1. SrAl2Se4 (space group Cccm): ML-r²SCAN E_bind of the hole polaron 59 meV
2. Li2MgAl2S5 (space group Ama2): ML-r²SCAN+rVV10 and r²SCAN E_bind of the hole polaron 136 meV
3. YAlS3 (space group Pna21): ML-r²SCAN E_bind of the hole polaron 104 meV
4. Y3TlO6 (space group Cmc21): ML-r²SCAN E_bind of the hole polaron 276 meV
5. BaSrAg2Se2F2 (space group P4mm): ML-r²SCAN E_bind of the hole polaron 99 meV
6. Mg2YNbO6 (space group R3): ML-r²SCAN E_bind of the hole polaron 377 meV
7. Nd2Sc3Ta3O15 (space group P21/c): ML-r²SCAN E_bind of the hole polaron 357 meV
8. Ca2Zn3As2O2 (space group I4/mmm): ML-r²SCAN E_bind of the hole polaron 48 meV
9. Mg3AlGa6Si3N13 (space group C2/m): ML-r²SCAN E_bind of the hole polaron 183 meV
10. Ca5Au2O8 (space group I4/mmm): ML-r²SCAN E_bind of the hole polaron 191 meV
11. Sr3CaO4 (space group R-3c): ML-r²SCAN E_bind of the hole polaron 287 meV
12. SrZnO2 (strontium zincate) (space group Pna21): ML-r²SCAN E_bind of the hole polaron 302 meV
13. CsSmHgTe3 (space group Cmcm): ML-r²SCAN+rVV10 and r²SCAN E_bind of the hole polaron 23 meV
14. AlBiSe3 (space group P1): ML-r²SCAN+rVV10 and r²SCAN E_bind of the hole polaron 41 meV
15. Ba2Sn3O8 (space group P21): ML-r²SCAN E_bind of the hole polaron 344 meV
16. GeTe2 (space group P21/c): ML-r²SCAN+rVV10 and r²SCAN E_bind of the hole polaron 6 meV